Estimated by a model fitted to DFT

AgMg(110) on ThO2(111) (fluorite structure) by surrogate r2SCAN+rVV10 (remark: this method failed a lab check: a work of adhesion's change between two substrates) → interface separation energy 0.8 J/m2
TiRu(111) (Pm-3m)/Li₂Se(111) (Fm-3m) by surrogate r2SCAN+rVV10 (remark: this method failed a lab check: work of separation) → work of separation per unit area 1.8 J/m2
CuZn(110)/YTaO₄(−111) stack by surrogate r2SCAN+rVV10 (remark: this method failed a lab check: a work of adhesion's change between two substrates) → interface separation energy 0.7 J/m2
Ag(111) (Fm-3m)/NiAs(10-10) (P6₃/mmc) by surrogate r2SCAN+rVV10 → work of separation per unit area 1.6 J/m2
LaZn(110) (Pm-3m)/Co₂FeAl(100) (Fm-3m) by surrogate r2SCAN+rVV10 → work of separation per unit area 3.5 J/m2
W(110) (Im-3m)/PdP₂O₆(010) (Pmna) by surrogate r2SCAN+rVV10 (remark: this method failed a lab check: work of separation) → work of separation per unit area 1.4 J/m2
Pm-3m NdHg(111) on P3121 GaPO4(10-12) by surrogate r2SCAN+rVV10 (remark: this method failed a lab check: work of separation) → work of separation per unit area 2.3 J/m2
NbRu(111) (P4/mmm)/Be(0001) (P6₃/mmc) by surrogate r2SCAN+rVV10 → work of separation per unit area 4.6 J/m2
CoGa(110) (Pm-3m)/CuAlS₂(101) (I-42d) by surrogate r2SCAN+rVV10 (remark: this method failed a lab check: work of separation) → work of separation per unit area 1.1 J/m2
Nb₃Sn(111) (Pm-3n)/LuNbO₄(22-1) (C2/c) by surrogate r2SCAN+rVV10 (remark: this method failed a lab check: work of separation) → work of separation per unit area 1.7 J/m2
MgAu(111) (Pm-3m)/WTe₂(001) (Pmn2₁) by surrogate r2SCAN+rVV10 → work of separation per unit area 0.7 J/m2
PdCoO₂(0001) (R-3m)/ZrIr₃(100) (Pm-3m) by surrogate r2SCAN+rVV10 → work of separation per unit area 5.4 J/m2